Co9Cu5Fe6Ge6Sn4 (P6/mmm, hexagonal) by ML-r²SCAN -> atomic volume 13.7 A^3/atom
AuPSb2 (Cm, monoclinic) by ML-r²SCAN -> atomic volume 24.0 A^3/atom
Bi4Cu2Ni2Sr3 (P-3m1, trigonal) by ML-r²SCAN -> atomic volume 26.7 A^3/atom
Ag7Au24Cu3Pd5 (P1, triclinic) by ML-r²SCAN -> atomic volume 16.8 A^3/atom
GeHgK2Se4 (I-4, tetragonal) by ML-HSEsol -> atomic volume 29.9 A^3/atom
Ac5RhSn2 (Pbam, orthorhombic) by ML-r²SCAN -> atomic volume 36.0 A^3/atom
Y16Sn3Te8PtSe4 (P2/m) by ML-r2SCAN+rVV10 -> atomic volume 28.1 A^3/atom
Ti7B10Ru2 (R-3m) by ML-r²SCAN -> atomic volume 9.78 A^3/atom
F40In8Mg7Re (P-1, triclinic) by ML-r²SCAN -> atomic volume 13.1 A^3/atom
Ba2CoCuO4 (P4/mmm, tetragonal) by ML-r2SCAN+U -> atomic volume 16.2 A^3/atom
Ba3O9Sb2Y (P-3m1, trigonal) by ML-r²SCAN -> atomic volume 15.1 A^3/atom
Si15V4Zn (P4/mmm, tetragonal) by ML-r²SCAN -> atomic volume 13.7 A^3/atom
Be3MgTe5O14 (P321) by ML-r²SCAN -> atomic volume 13.5 A^3/atom
FIMn (Pna21, orthorhombic) by ML-r²SCAN -> atomic volume 24.7 A^3/atom
AlNiPtTi (F-43m, cubic) by ML-r²SCAN -> atomic volume 13.8 A^3/atom
CrNiRuSb (P1, triclinic) by ML-r²SCAN -> atomic volume 14.8 A^3/atom
GeO6Ru2 (P-421m, tetragonal) by ML-r²SCAN -> atomic volume 10.12 A^3/atom
OPb2Ti6 (P-3m1, trigonal) by ML-rev-vdW-DF2 -> atomic volume 16.4 A^3/atom
F6Li3Pb (R-3, rhombohedral) by ML-r2SCAN+U+rVV10 -> atomic volume 12.0 A^3/atom
Fe2La2Zn (C2/c, monoclinic) by ML-r²SCAN -> atomic volume 21.7 A^3/atom
AlBiF4Se (I-4, tetragonal) by ML-r2SCAN+rVV10 -> atomic volume 16.9 A^3/atom
BaBi2Sr2 (P-3m1, trigonal) by ML-r2SCAN+rVV10 -> atomic volume 43.7 A^3/atom
YAlPt2 (P4/mmm) by ML-r²SCAN -> atomic volume 17.9 A^3/atom
Co12S6Sc (Cmc21, orthorhombic) by ML-r²SCAN -> atomic volume 13.1 A^3/atom